# Learned estimates of DFT results for materials that may not exist

Calculations on Ag3NpF8 in I4/mmm with ML-hybrid DFT (HSE06) yield an estimated E_gap of 0.5 eV.
Calculations on Sr3TeO6 in Pa-3 with ML-DD-RSH-CAM with spin-orbit coupling yield an estimated E_gap of 6.7 eV.
Calculations on Cs2HgZrSe4 in I-42m with ML-DD-r2SCANH with spin-orbit coupling yield an estimated E_gap of 3.4 eV.
Calculations on GaBiHCl in P3m1 with ML-DD-r2SCANH with spin-orbit coupling yield an estimated E_gap of 1.0 eV.
Calculations on YSc2BiO2 in I4/mmm with ML-hybrid DFT (HSE06) yield an estimated E_gap of 0.0 eV.
Calculations on InGeSi in Cmcm with ML-hybrid DFT (HSE06) yield an estimated E_gap of 0.0 eV.
With ML-G0W0 with spin-orbit coupling, we obtain for FeP8Pb3O24 in Ima2 an estimated E_gap of 4.3 eV.
With ML-GW (G₀W₀@r2SCAN), we obtain for KSb3P2Se7S in P3m1 an estimated E_gap of 1.6 eV.